Surrogate-model predictions for materials that may not exist (not calculations)

CdZn4Se4S (space group Imm2), In on Cd's site / ML-r2SCAN with HSE06 band edges (remark: further charges may be stable) / transition level above valence band (+1/0) 2.2 eV
Cu$_{2}$BeSiS$_{4}$ (space group I$\bar{4}$2m), Mg$_\text{Cu}$ / ML-DD-RSH-CAM (remark: further charges may be stable) / transition level above valence band (+1/0) 2.9 eV